Formula  Space group  Method  Remark  top zone-centre optical mode [cm-1]
C14H11O4Rb  P1  ML-r2SCAN+rVV10  without LO-TO splitting  3292